ML-r²SCAN gives GaO₁.₀₄N₀.₃₁ glass (remark: a learned potential made the glass) a formation energy per atom of -1.9 eV per atom.
ML-r²SCAN predicts that Al₂O₃–Y₂O₃–Ta₂O₅ glass (50 mol% Al₂O₃, 33 mol% Y₂O₃, 17 mol% Ta₂O₅) (remark: a learned potential made the glass) has a formation energy per atom of -3.3 eV per atom.